| compound | symmetry | case | theory | remark | result |
|---|---|---|---|---|---|
| Cr2CoPd9 | P4/mmm, #123 | - | ML-r²SCAN | - | cohesive energy 4.1 eV atom⁻¹ |
| RhPdAs | F-43m | - | ML-r²SCAN | - | ratio of absorption cross-section to particle volume for a small sphere suspended in water at wavelengths of 400 to 700 nm 19 μm²/μm³ |
| Pr6H8Cl2O4Pb2 | P21/c, #14 | - | ML-r2SCAN+rVV10 | - | inverse volume compressibility 53 GPa |
| Mn4CrNiMo3Ir3 | P-4, #81 | - | ML-r²SCAN | - | reflectivity at 550 nm 61 % |
| BaNi2Si2 | Cmcm, #63 | - | ML-r²SCAN | - | isochoric specific heat capacity (298 K) 0.36 kJ/(kg K) |
| Li4CaSb2 | R-3m | - | ML-r²SCAN | - | Fröhlich coupling constant α for holes 0.8 |
| Rb4La4Ir7ReS28 | P1, #1 | - | ML-r2SCANh | - | cell volume per atom 24 Å^3/atom |
| Ba2MgGe2OS6 | P-421m | - | ML-r2SCAN shifted to the HSE06 gap | - | Abbe number V_d 22 |
| ZrCu4Zn5 | P4/mmm, #123 | - | ML-r²SCAN | - | cohesive energy 3.0 eV atom⁻¹ |
| MgSc2O4 | Fd-3m, #227 | Co-on-Sc substitution (Co(Sc)), defect formation energy minimized over growth conditions | ML-r2SCAN with HSE06 band edges | further charges may be stable | formation energy at the VBM for charge state +2 -1.0 eV |
| RbSr2Tl2F11 | I4/mmm, #139 | - | ML-HSE | - | predicted E_g (direct) 5.1 eV |
| Cs3GaO3 | P21/c, #14 | at a temperature of 300 K | ML-r²SCAN | - | percent of heat-carrying phonon scattering due to four-phonon processes 16 |
| Au4Zn3Ga | I4/mmm, #139 | - | ML-r²SCAN | - | imaginary part of the interband dielectric function at 1.5 eV 20 |
| V5Ag4P4 | I4/m, #87 | - | ML-r²SCAN | - | bare intraband plasma frequency ħω_p 2.3 eV |
| Ba3MoN4 | Pmn21, #31 | - | ML-r2SCAN + SOC | - | conduction band spin-splitting energy 0 meV |
| DyNaSe2 | P212121, #19 | - | ML-r²SCAN | - | elastic constant C13 27 GPa |